Estimates for ideal, clean interfaces

With ML-predicted r2SCAN+rVV10, we obtain for the tetragonal CoPt(001)/C15 YPt$_{2}$(111) interface a work of separation of 3.95 J/m².
With ML-predicted r2SCAN+rVV10, we obtain for the tetragonal TaMoN(001)/cubic Co$_{2}$MnGa(100) interface a work of separation of 2.87 J/m².
With ML-predicted r2SCAN+rVV10, we obtain for the cubic ScPd$_{3}$(100)/cubic LaSe(100) interface a work of separation of 2.39 J/m².
With ML-predicted r2SCAN+rVV10, we obtain for the B2 PrMg(110)/trigonal MgI$_{2}$(01$\bar{1}$1) interface (remark: this method failed a lab check: work of separation) a work of separation of 0.68 J/m².